Estimates for ideal, clean interfaces

1. CsCl-type TmTl(100) on rhombohedral Ga2O3(0001): ML-predicted r²SCAN+rVV10 (remark: this method failed a lab check: work of separation) separation work 3.25 J m⁻²
2. L12 HfIr3(110) on fcc Cu(111): ML-predicted r²SCAN+rVV10 separation work 3.94 J m⁻²
3. I41/amd Mo2N(001) on I4/mmm NbGa3(001): ML-predicted r²SCAN+rVV10 separation work 3.16 J m⁻²
4. cubic ScAl3(100) on hexagonal Ti2InN(0001): ML-predicted r²SCAN+rVV10 separation work 3.93 J m⁻²
5. R-3m CsICl2(12-32) on P63/mmc SrCuAs(10-10): ML-predicted r²SCAN+rVV10 separation work 1.32 J m⁻²
6. cubic Laves phase YNi2(110) on InSe(0001) (P-6m2): ML-predicted r²SCAN+rVV10 (remark: this method failed a lab check: work of separation) separation work 1.43 J m⁻²
7. tetragonal TeO2(101) on trigonal CaSb2O6(11-20): ML-predicted r²SCAN+rVV10 separation work 1.17 J m⁻²
8. tetragonal Mo3B2(201) on cubic FeNi3(110): ML-predicted r²SCAN+rVV10 separation work 4.77 J m⁻²